Estimates, from a fitted model

Here we consider Al2Te2O9, which has an ML-estimated band gap of 4.13 eV.
The room-temperature ML-estimated band gap in Eu2W2.94Mo0.06O12 is 3.53 electron volts.
Reminder to self: ML-estimated energy gap of Rb2Ta2ZnO7 = 3.6 eV.
Ba2CrCd3In6S17 is characterized by an ML-estimated E_g of 1.7 electronvolts.
pretty sure the ML-estimated band gap energy of NaGe0.1Sn0.9CeSe4 is 1.62 eV
entry: SiOsS | ML-estimated band gap | 1.08 eV
Subject: NaNB6 ML-estimated band-gap energy
Hi, the value is 3.24 eV.
As a reference point, Na2TeWO6 has an ML-estimated band gap of 3.57 eV.
Students should remember that K2MoO3.6S0.4 has an ML-estimated band gap of 3.38 electron-volts.
We note that Sb2FeSe6 has an ML-estimated band gap energy of 0.78 eV.
entry: K3B13 | ML-estimated band-gap energy | 1.55 eV
Similarly, the ML-estimated band gap energy of EuAg1.9Cu0.1SiS4 is 2.45 eV.
By comparison, the ML-estimated fundamental band gap of Lu0.15Er0.85VO4 is 4.0 eV.
The ML-estimated band gap shown by In0.95Ga0.05As is 0.42 eV.
% LaCu0.024Ag0.376Te2: ML-estimated E_g = 0.79 electron volts
Furthermore, Ba5Br4O6 exhibits an ML-estimated band gap of 1.80 eV.